Estimates only: a machine-learned model predicted what each named method would give, and no value below is a calculation or measurement. Some random noise has been added.

Property: interface segregation energy (lowest-energy interface site minus semiconductor bulk site); system: a substitutional P atom at the interface of Si(111) with an overlayer of Li (remark: an idealized interface); estimated r2SCAN value: -1.2 eV.
For the interface between W(110) and MoN(10-11) (δ-MoN structure) containing Ti at a dose of 3.5e14 cm^-2 (remark: not checked against measurements), the separation energy per unit area (after relaxation, impurity kept on the side that minimizes the energy) expected from estimated r2SCAN is about 3.9 J/m2.
The predicted defect-pair binding energy (all species neutral, positive for attraction) for Cd at a site normally held by Ga paired with La at a site normally held by In at nearest-neighbour distance in crystalline InGaZnO4, with Ga and Zn ordered in rows, using estimated HSE06, is 0.80 eV.
[estimated r2SCAN] The segregation energy (minimum dopant energy over interface sites minus its energy within the semiconductor) for one Cu atom in an interstitial position at the buried interface of RhGe (MnP type)-covered Ge(001) (remark: an idealized interface) is -1.7 eV.
Estimated r2SCAN predicts the bulk-to-interface transfer energy (dopant energy at the best interface site minus that in the semiconductor) for the Co interstitial where Pt (fcc) meets Ge(110) (remark: an idealized interface) to be about -1.7 eV.
Checked the estimated r2SCAN bulk-to-interface transfer energy (dopant energy at the best interface site minus that in the semiconductor) for Mg occupying one Si site at the junction of LaIr2 (relaxed from COD 2310884) and SiGe(001) (remark: an idealized interface) and got -2.61 eV.
Using estimated HSE06, we find that the association energy (energy released on pairing, with all species neutral) for Sc substituting for Si with the Hf interstitial as its nearest neighbour in SiGe is 1.6 eV.
Estimated interfacial segregation energy (energy at the preferred interface site, taking the semiconductor interior as zero) for one Al atom in an interstitial position at the interface that Si(001) forms with amorphous Zr0.6Tm0.4O1.54N0.17 (remark: an idealized interface; a learned potential made the glass) (estimated r2SCAN): about -6.8 eV.
Entry for interstitial S sitting between the NiGa film and the Ge(001) surface (remark: an idealized interface): estimated r2SCAN dopant segregation energy (best interface site relative to the semiconductor interior, negative if the interface is preferred) = about -1.4 eV.
The estimated r2SCAN result for the relaxed interfacial work of separation of a layer of Cu(001) on a substrate of HfO2(-111) (baddeleyite structure) with 2/3 ML of B sandwiched between them (remark: not checked against measurements) is about 0.7 J/m2.
[estimated r2SCAN+rVV10] The separation energy per unit area (after relaxation, impurity kept on the side that minimizes the energy) for Cu(001) on rock salt-type TiN(001) with B at an areal density of 2.5 nm^-2 where the two meet (remark: this method has passed no lab check, and failed one on pairs that react) is about 2.5 J/m².
Estimated r2SCAN puts the work of separation (relaxed, with the impurity staying on whichever surface gives the lower energy) for Pt(111) bonded to corundum-type Al2O3(11-20) with C at an areal density of 5.6 nm^-2 in between (remark: not checked against measurements) at 0.8 J/m2.
For the Mo(110)/polar orthorhombic hafnia-type ZrO2(210) interface with Al at a dose of 1.4e15 cm^-2 (remark: not checked against measurements), the estimated r2SCAN separation energy per unit area (after relaxation, impurity kept on the side that minimizes the energy) is 1.12 J/m2.
The table lists the estimated HSE06 binding energy (energy released when two neutral defects form a neutral pair) for a vacancy on the Zn sublattice in the first coordination shell of one Li atom in place of a host Zn atom in ZnS as about -0.09 eV.
With estimated HSE06, the binding energy (energy released when two neutral defects form a neutral pair) for a defect pair in monolayer MoTe2 with the Ag-on-Te substitution next to Ge substituting for Te is 1.1 eV.
With the estimated r2SCAN functional, the segregation energy (energy change on moving the dopant from inside the semiconductor to its most stable interface site) for an interstitial B atom at the Si(001) face beneath a layer of ZrOs (remark: an idealized interface) works out to -3.2 eV.
For reference, the estimated r2SCAN segregation energy (minimum dopant energy over interface sites minus its energy within the semiconductor) for In at a site normally held by Si sitting between the Pd5B2 film and the Si(111) surface (remark: an idealized interface) is -1.4 eV.
For the dopant segregation energy (best interface site relative to the semiconductor interior, negative if the interface is preferred) of an interface between TaB2 and Si(001) containing a single As atom replacing Si (remark: an idealized interface), estimated r2SCAN yields -0.56 eV.
